Machine-learning estimates, not calculations

{"formula": "monoclinic Ir4Si5 (001)/cubic PbS (100)", "xc": "estimated r2SCAN+rVV10", "remark": "this method failed a lab check: work of separation", "work of separation W_sep [J/m²]": 1.45}
{"formula": "Ta-ended ε-TaN-type TaN (0001)/Pb (001) interface", "xc": "estimated r2SCAN+rVV10", "remark": "this method has passed no lab check, and failed one on pairs that react", "work of separation W_sep [J/m²]": 3.02}
{"formula": "Mo-ended Mo2B (001)/Ir (111) interface", "xc": "estimated r2SCAN+rVV10", "remark": "this method has passed no lab check, and failed one on pairs that react", "work of separation W_sep [J/m²]": 5.82}
{"formula": "cubic V3Ge (111)/tetragonal Nb4O5 (201)", "xc": "estimated r2SCAN+rVV10", "work of separation W_sep [J/m²]": 3.08}
{"formula": "orthorhombic Rh2S3 (100)/cubic CdSe (100)", "xc": "estimated r2SCAN+rVV10", "work of separation W_sep [J/m²]": 1}
{"formula": "rhombohedral Bi (0001)/tetragonal Nb3B2 (111)", "xc": "estimated r2SCAN+rVV10", "work of separation W_sep [J/m²]": 2.08}
{"formula": "cubic BaF2 (110)/cubic CaSe (100)", "xc": "estimated r2SCAN+rVV10", "work of separation W_sep [J/m²]": 0.66}
{"formula": "orthorhombic BaAu2P4 (111)/rhombohedral Sb2TeSe2 (0001)", "xc": "estimated r2SCAN+rVV10", "work of separation W_sep [J/m²]": 0.6}
{"formula": "Mo-ended SrMoO3 (001)/Mg (0001) interface", "xc": "estimated r2SCAN+rVV10", "remark": "this method has passed no lab check, and failed one on pairs that react", "work of separation W_sep [J/m²]": 1.52}
{"formula": "Ba(110) on TiO2(110) (rutile structure)", "xc": "estimated r2SCAN+rVV10", "remark": "this method failed a lab check: a work of adhesion's change between two substrates", "work of separation W_sep [J/m²]": 2.01}
{"formula": "Fm-3m SrS(100) on P42/nmc ZrO2(100)", "xc": "estimated r2SCAN+rVV10", "work of separation W_sep [J/m²]": 0.7}
{"formula": "P63/mmc Ti(10-10) on I4/mcm Mo2B(101)", "xc": "estimated r2SCAN+rVV10", "work of separation W_sep [J/m²]": 5.24}
{"formula": "P3121 AlPO4(10-10) on Cmc21 Si2N2O(100)", "xc": "estimated r2SCAN+rVV10", "work of separation W_sep [J/m²]": 2.29}
{"formula": "orthorhombic Cu3Sn (001)/trigonal MgI2 (0001)", "xc": "estimated r2SCAN+rVV10", "remark": "this method failed a lab check: work of separation", "work of separation W_sep [J/m²]": 0.23}
{"formula": "P-6m2 WC(10-10) on Cmcm BaZnOS(110)", "xc": "estimated r2SCAN+rVV10", "remark": "this method failed a lab check: work of separation", "work of separation W_sep [J/m²]": 1.54}
{"formula": "hexagonal WC (10-10)/orthorhombic NbB (111)", "xc": "estimated r2SCAN+rVV10", "work of separation W_sep [J/m²]": 4.89}
{"formula": "cubic LaRh2 (111)/cubic YMg (110)", "xc": "estimated r2SCAN+rVV10", "work of separation W_sep [J/m²]": 2.38}
{"formula": "P63/mmc C(0001) on Fddd TiSi2(010)", "xc": "estimated r2SCAN+rVV10", "work of separation W_sep [J/m²]": 0.24}
{"formula": "BaWO4 (001)/Au (001) interface", "xc": "estimated r2SCAN+rVV10", "remark": "this method failed a lab check: a work of adhesion's change between two substrates", "work of separation W_sep [J/m²]": 0.54}
{"formula": "Pm-3m LaZn(111) on Pnma Co2Si(001)", "xc": "estimated r2SCAN+rVV10", "work of separation W_sep [J/m²]": 3.01}
{"formula": "rutile-type GeO2 (100)/AgMg (110) interface", "xc": "estimated r2SCAN+rVV10", "remark": "this method failed a lab check: a work of adhesion's change between two substrates", "work of separation W_sep [J/m²]": 1.4}
{"formula": "orthorhombic PbBr2 (001)/orthorhombic OsAs2 (010)", "xc": "estimated r2SCAN+rVV10", "work of separation W_sep [J/m²]": 0.59}
{"formula": "cubic SiGe (110)/tetragonal CaHI (001)", "xc": "estimated r2SCAN+rVV10", "work of separation W_sep [J/m²]": 0.19}
{"formula": "orthorhombic WTe2 (001)/trigonal Ag2F (01-11)", "xc": "estimated r2SCAN+rVV10", "work of separation W_sep [J/m²]": 0.71}